Neural-network predictions for materials that may not exist

Cr2 Ge1 Ta1 (P4₂/mmc) by ML-DFT (r2SCAN) → imaginary part of the interband dielectric function at 3 eV 20.7
Ba2AuIn3Al4 (P-4m2) by ML-DFT (r2SCAN) → imaginary part of the interband dielectric function at 3 eV 14.8
La2 Mg1 Pd3 Zn4 (P-4m2) by ML-DFT (r2SCAN) → imaginary part of the interband dielectric function at 3 eV 9.2
CaAuTl2 (Cmcm) by ML-DFT (r2SCAN) → imaginary part of the interband dielectric function at 3 eV 11.2
Cr2 Nb3 Si3 (P6₃/mcm) by ML-DFT (r2SCAN) → imaginary part of the interband dielectric function at 3 eV 17.0
Hf1 In2 Zr9 (P4/mmm) by ML-DFT (r2SCAN) → imaginary part of the interband dielectric function at 3 eV 14.5
W2ReC3 (P-62m) by ML-DFT (r2SCAN) → imaginary part of the interband dielectric function at 3 eV 18.7
Pt4 Rh1 Sn1 Zr2 (P6₃/mmc) by ML-DFT (r2SCAN) → imaginary part of the interband dielectric function at 3 eV 20.5
Au3 Ba4 (C2/m) by ML-DFT (r2SCAN) → imaginary part of the interband dielectric function at 3 eV 2.22
Mo4 Nb5 Pt1 (P4/mmm) by ML-DFT (r2SCAN) → imaginary part of the interband dielectric function at 3 eV 19.8
ScTiW2N2 (P-62m) by ML-DFT (r2SCAN) → imaginary part of the interband dielectric function at 3 eV 17.2
Au2 Dy2 Sn1 (P4/mbm) by ML-DFT (r2SCAN) → imaginary part of the interband dielectric function at 3 eV 12.9
As2 Ca1 Pd2 Sr1 (P-3m1) by ML-DFT (r2SCAN) → imaginary part of the interband dielectric function at 3 eV 5.89
In3 Pt1 Sc2 (P3m1) by ML-DFT (r2SCAN) → imaginary part of the interband dielectric function at 3 eV 15.1
B3 Ge2 Mn1 Ni2 (P-6m2) by ML-DFT (r2SCAN) → imaginary part of the interband dielectric function at 3 eV 16.0
Fe1 La1 Pt1 Ti1 (F-43m) by ML-DFT (r2SCAN) → imaginary part of the interband dielectric function at 3 eV 13.2